According to ML-r²SCAN, averaged at 300 K, over all directions, Y2MoWO9 in P1 has a mean hole mass of 6.6 mₑ.
At the ML-r²SCAN+rVV10 level, Rb2KYCl6 in Pmn2_1, #31 shows a hole mass of 9.9 m_e.
According to ML-r²SCAN+U, Ba2ZnSi2O7 in Fd-3, #203 has a hole mass of 5.9 m_e.
According to ML-r²SCAN+rVV10, C9H13Cl3N2O in P-1, #2 has a hole mass of 8.5 m_e.
According to ML-r²SCAN, Ba2FeScS6 in Pm has a hole mass of 1.10 m_e.
At the ML-r²SCAN+rVV10 level, CaAs2S4O16 in P2_1/c, #14 shows a hole mass of 9.5 m_e.
According to ML-r²SCAN+rVV10, Sn7As4S3O14 in P3m1, #156 has a hole mass of 2.50 m_e.
According to ML-r²SCAN, MnAgIrS2O12 in Pn-3, #201 has a hole mass of 4.8 m_e.